Machine-learning estimates (not simulated directly):

Q: What does ML-r2SCAN+rVV10 with HSE06 band edges give for the cubic ZnS(100)/Rb₂TeCl₆(111) heterointerface?
A: The valence band offset of ZnS with respect to Rb₂TeCl₆ is 1.53 eV.

Q: What does ML-r2SCAN+rVV10 with HSE06 band edges give for the SnO(001)/monoclinic HfZrO₄(102̄) [ferroelectric hafnia (210)] heterointerface?
A: The valence band offset of SnO with respect to HfZrO₄ is 2.96 eV.